Source of all values: a machine-learned model estimating the named method's output, not calculations or measurements. Some random noise has been added.

Estimated neutral complex binding energy for a defect pair in SiGe, ordered as zinc blende (the real alloy is random) with a single Y atom replacing Si next to Ba substituting for Si (surrogate HSE06): 0.98 eV.
Entry for an extra C atom between lattice sites at the interface of Ge(001) with an overlayer of Nb (remark: an idealized interface): surrogate r2SCAN dopant segregation energy (best interface site relative to the semiconductor interior, negative if the interface is preferred) = -3.51 eV.
Entry for Ta(110) in contact with N-ended Ta2N(11-21) (ε-Fe2N structure) across an interface containing 9.8e14 atoms/cm² of Cl (remark: this method has passed no lab check, and failed one on pairs that react): surrogate r2SCAN+rVV10 relaxed work of separation = about 0.5 J/m2.
Estimated interface segregation energy (referenced to the dopant inside the semiconductor, negative if the best interface site attracts it) for a single Al atom replacing Si at an interface site in the Li/Si(111) stack (remark: an idealized interface) (surrogate r2SCAN): about -1.3 eV.
